Within ML-r2SCAN+rVV10, non-crystalline boron-carbon (63 at.% B and 37 at.% C, mass density 1.868 g cm⁻³) (remark: a learned potential made the glass) is found to have a per-atom formation energy of 0.4 eV per atom. the zirconia/crystalline copper interface was studied in ML-r²SCAN (remark: a learned potential made the glass; this method failed a lab check), where its effective work function (EWF) equals 4.2 eV. non-crystalline Al33.4Ta7.8O37N21.7 was studied in ML-r2SCAN+rVV10 (remark: a learned potential made the glass), where its material density equals 4.8 g/cm3. Cs3ScS3 (space group C2/m) was studied in ML-r2SCAN and r2SCAN+rVV10, where its static εr equals 8. non-crystalline Mg42Ta9.2O16.1N32.7 was studied in ML-r2SCAN with HSE06's shift (remark: a learned potential made the glass; this method failed a lab check), where its predicted Tauc bandgap Eg equals 3.2 eV. K2NpF8 (space group I4/mmm) was studied in ML-r²SCAN, where its electron effective mass equals 23 mₑ. Dilute-limit Ba incorporation in A15 molybdenum was studied in ML-r²SCAN, where its enthalpy of dissolution of the solute from its elemental form equals 6.3 eV. CuPd8 (100) (space group I4/mmm) was studied in ML-r²SCAN, where its work function Φ equals 4.9 eV. Within ML-r²SCAN, Y2MgO2 (space group I4/mmm) is found to have a compression modulus of 68 GPa. TaH5N7O3 (space group C2/c) was studied in ML-r2SCAN+rVV10, where its electron effective mass equals 7 mₑ. Within ML-r2SCAN+rVV10, niobium diselenide (0001) on top of strontium telluride (100), lattice match 2 (remark: this method failed a lab check) is found to have a W_sep of 0.4 J/m2. Within ML-HSE, nitrogen incorporated on the sulfur sublattice in Cu2Al2Te3S (space group C2) (remark: further charges may be stable) is found to have a charge-state transition level (0/-1) referenced to the VBM of 0.1 eV.